Estimated by a model fitted to DFT

When Fm-3m GeTe(100) on Fm-3m CaO(100) is calculated with estimated r²SCAN+rVV10, the work of separation is 0.45 J/m².
We ran estimated r²SCAN+rVV10 on the ScPt(110)/BaPd(010) interface and found that its work of separation is 1.4 J/m².
We ran estimated r²SCAN+rVV10 on the In(110)/AgAlTe2(110) interface (remark: this method failed a lab check: work of separation) and found that its work of separation is 0.53 J/m².
We ran estimated r²SCAN+rVV10 on the Mg(10-11)/PbSe(100) interface (remark: this method failed a lab check: work of separation) and found that its work of separation is 0.99 J/m².
We ran estimated r²SCAN+rVV10 on the Pd(111)/MgF2(101) interface (remark: this method failed a lab check: work of separation) and found that its work of separation is 0.63 J/m².
When the Be(10-10)/InBi(102) interface is calculated with estimated r²SCAN+rVV10, the work of separation is 1.25 J/m².
We ran estimated r²SCAN+rVV10 on the interface between Ce(111) and VC(110) (remark: this method has passed no lab check, and failed one on pairs that react) and found that its work of separation is 4.45 J/m².
When P63/mmc Tl(10-10) on Pnma CaH2(100) is calculated with estimated r²SCAN+rVV10 (remark: this method failed a lab check: work of separation), the work of separation is 0.49 J/m².
We ran estimated r²SCAN+rVV10 on the PdGa(110)/NbC(100) interface and found that its work of separation is 1.85 J/m².
We ran estimated r²SCAN+rVV10 on the Nb3Pt(110)/Ba2ZnBi2(110) interface (remark: this method failed a lab check: work of separation) and found that its work of separation is 1.58 J/m².
When the FeNi(001)/Fe(100) interface is calculated with estimated r²SCAN+rVV10, the work of separation is 5.05 J/m².
When the Mo5Ge3(110)/Nb(110) interface is calculated with estimated r²SCAN+rVV10, the work of separation is 4.22 J/m².
When Y(0001) on Zr-ended Zr2SnC(0001) (211 MAX structure) is calculated with estimated r²SCAN+rVV10 (remark: this method has passed no lab check, and failed one on pairs that react), the work of separation is 2.67 J/m².
When the GaS(0001)/CaCrO4(100) interface is calculated with estimated r²SCAN+rVV10, the work of separation is 0.3 J/m².
When the Mg(0001)/NaMgF3(010) interface is calculated with estimated r²SCAN+rVV10 (remark: this method failed a lab check: work of separation), the work of separation is 0.39 J/m².
We ran estimated r²SCAN+rVV10 on the interface between Re(0001) and Sr-terminated SrHfO3(010) (remark: this method failed a lab check: a work of adhesion's change between two substrates) and found that its work of separation is 0.98 J/m².
When the TiO2(112) [I41/amd]/LaCrO3(001) interface is calculated with estimated r²SCAN+rVV10, the work of separation is 1.51 J/m².
We ran estimated r²SCAN+rVV10 on the ScAlO3(100)/Bi12GeO20(110) interface and found that its work of separation is 1.2 J/m².
We ran estimated r²SCAN+rVV10 on R-3m Y2C(10-14) on Fd-3m HfMo2(110) and found that its work of separation is 2.93 J/m².
When the OsP2(001)/BeS(110) interface is calculated with estimated r²SCAN+rVV10, the work of separation is 1.23 J/m².
We ran estimated r²SCAN+rVV10 on the SmRh(111)/BaCu2Se2(101) interface (remark: this method failed a lab check: work of separation) and found that its work of separation is 2.15 J/m².
When Pm-3m LaCd(111) on P63/mmc Nb2GaC(0001) is calculated with estimated r²SCAN+rVV10, the work of separation is 2.87 J/m².
We ran estimated r²SCAN+rVV10 on the V2AlC(0001)/RbLuO2(0001) interface (remark: this method failed a lab check: work of separation) and found that its work of separation is 0.57 J/m².
We ran estimated r²SCAN+rVV10 on the interface between Ni(111) and MoO2(010) (remark: this method has passed no lab check, and failed one on pairs that react) and found that its work of separation is 1.85 J/m².
When the Ti2O3(11-20)/In(001) interface is calculated with estimated r²SCAN+rVV10, the work of separation is 0.89 J/m².
When Cmcm LaRh(010) on Pnma Sb2S3(100) is calculated with estimated r²SCAN+rVV10 (remark: this method failed a lab check: work of separation), the work of separation is 1.88 J/m².
We ran estimated r²SCAN+rVV10 on R-3m PdCoO2(0001) on Imma BaAg2(011) and found that its work of separation is 3.04 J/m².
When the LiPb(10-11)/In(001) interface is calculated with estimated r²SCAN+rVV10, the work of separation is 0.97 J/m².
When Pmmn Cu3Al(100) on Cmcm NiB(010) is calculated with estimated r²SCAN+rVV10, the work of separation is 2.96 J/m².
When the Ag(110)/Ta2Si(112) interface is calculated with estimated r²SCAN+rVV10, the work of separation is 2.61 J/m².
We ran estimated r²SCAN+rVV10 on the Ni2Ge(001)/BaAg5(0001) interface and found that its work of separation is 2.44 J/m².
When the interface between Cu3Au(111) and WO2(111) is calculated with estimated r²SCAN+rVV10 (remark: this method has passed no lab check, and failed one on pairs that react), the work of separation is 1.83 J/m².